These calculated values have been blurred a little, so none is exact.

Approximate r2SCAN meta-GGA puts the migration energy (E_m) for three-dimensional transport for Br diffusing interstitially in corundum Al2O3 (-1 charge state) at 1.7 eV.
Going by approximate HSE06 hybrid DFT, the migration barrier E_m in the [0 0 1] direction for Cu diffusing interstitially in rutile TiO2 (+2 charge state, unpaired electrons: 1) should be 0.6 eV.
This section concerns Br diffusing interstitially in zinc-blende ZnTe (+1 charge state) (remark: The final single points moved r2SCAN's barrier by -0.15 eV, so it depends on the k-points, or on which electronic state a run finds), whose migration energy (E_m) for three-dimensional transport in approximate HSE06 hybrid DFT is 0.19 eV.
Evaluating the migration barrier within the (0 0 1) plane for vacancy-mediated As diffusion on the Si sublattice in 4H-SiC (-2 charge state, unpaired electrons: 1) with approximate HSE06 hybrid DFT gives about 2.99 eV.
If you need the migration energy (E_m) for three-dimensional transport for vacancy-mediated Mg diffusion on the B sublattice in zinc-blende BN (-4 charge state) (remark: The guest and the vacancy have formal charges of one sign, so they may repel, and be kept together only by the definition), approximate r2SCAN meta-GGA gives about 3.5 eV.
Q: What is the approximate HSE06 hybrid DFT migration energy (E_m) for three-dimensional transport for P diffusing interstitially in bixbyite In2O3 (+5 charge state) (remark: r2SCAN's barrier changed by -0.57 eV from the smaller supercell to the larger, so it may not be converged in the cell's size)? A: 1.98 eV.
The value we adopt for the approximate r2SCAN meta-GGA migration energy (E_m) for three-dimensional transport of Ti migration by the interstitial mechanism in InP (F-43m, zinc-blende, charge +2, unpaired electrons: 2) is about 1.24 eV.
With exchange and correlation described by approximate r2SCAN meta-GGA, the migration energy (E_m) for three-dimensional transport for Cu migration by the interstitial mechanism in In2O3 (Ia-3, bixbyite, charge +1) is about 0.1 eV.
Note on Br diffusing interstitially in rhombohedral LiTaO3 (-1 charge state) (remark: In r2SCAN another form that isn't compact lies up to 0.5 eV below the one that the barrier counts from; The lowest form's or the saddle's largest moves, in the smaller cell and then in HSE06, add up to over 0.8 Å, so HSE06's value is less sure): migration energy (E_m) for three-dimensional transport with approximate HSE06 hybrid DFT is 1.31 eV.
The migration barrier E_m in the [0 1 0] direction for Ca diffusing interstitially in θ-Al2O3 (+2 charge state), according to approximate r2SCAN meta-GGA, is 0.54 eV.
For Ti diffusing interstitially in ordered ferroelectric Hf0.5Zr0.5O2 (+4 charge state) (remark: The lowest form's or the saddle's largest moves, in the smaller cell and then in HSE06, add up to over 0.8 Å, so HSE06's value is less sure), approximate r2SCAN meta-GGA gives the migration barrier E_m in the [1 0 0] direction as about 2.57 eV.
Approximate HSE06 hybrid DFT puts the migration barrier within the (0 0 1) plane for Mn diffusing interstitially in 4H-SiC (+2 charge state, unpaired electrons: 5) at about 2.2 eV.
Using approximate HSE06 hybrid DFT, we find that the migration barrier E_m in the [0 0 1] direction for Ag diffusing interstitially in α-quartz SiO2 (+1 charge state) is 0.21 eV.
According to approximate HSE06 hybrid DFT, the migration energy (E_m) for three-dimensional transport for F migration by the interstitial mechanism in LiTaO3 (R3c, rhombohedral, charge +1) (remark: The r2SCAN search in 80 sites also met a path whose top is at only about 2.2 eV; At the highest saddle the closed shell isn't the lowest electronic state) equals about 3.03 eV.
The approximate r2SCAN meta-GGA migration energy (E_m) for three-dimensional transport for vacancy-mediated Pd diffusion on the Ir sublattice in fcc Ir is 2.5 eV.
For Cl diffusing interstitially in diamond-cubic C (+1 charge state), the migration energy (E_m) for three-dimensional transport at the approximate r2SCAN meta-GGA level of theory is 0.6 eV.
